CuCa2V2O8 (P21/c), (10-1) surface by ML-r2SCAN+rVV10 -> surface energy 0.91 J/m²